Surrogate-model predictions

film of AcH2(111) on MoSi2(101)
functional: ML-r2SCAN+rVV10
work of separation: 1.85 J m-2

La(001)/FeB-structured TiB(101) interface
functional: ML-r2SCAN+rVV10
remark: this method has passed no lab check, and failed one on pairs that react
work of separation: 2.85 J m-2

P63/mmc Ta2AlC(0001) on Pn-3m SiC2N4(111)
functional: ML-r2SCAN+rVV10
remark: this method failed a lab check: work of separation
work of separation: 2.14 J m-2

film of Nb3S4(10-10) on ZnAl2S4(110)
functional: ML-r2SCAN+rVV10
remark: this method failed a lab check: work of separation
work of separation: 1.01 J m-2

film of TaMoN(001) on YB4(001)
functional: ML-r2SCAN+rVV10
work of separation: 2.3 J m-2

film of YRh2(100) on ScSb(100)
functional: ML-r2SCAN+rVV10
work of separation: 2.16 J m-2

film of Ti2GaN(0001) on YPd3(110)
functional: ML-r2SCAN+rVV10
work of separation: 4.5 J m-2

film of WSe2(0001) on LuTaO4(010)
functional: ML-r2SCAN+rVV10
work of separation: 0.28 J m-2